{"compound": "(131) RhGa2 surface", "space_group": "Cmce", "method": "ML-r2SCAN+rVV10", "vacuum work function [eV]": 4.6}